crystal	space group	method	specific surface energy [J m⁻²]
Ti2Al3Ru8Ta3 (11-20) surface	R-3m	ML-r²SCAN+rVV10	3.12
SnK2GeP2 (001) surface	Pbcn	ML-r²SCAN+rVV10	0.34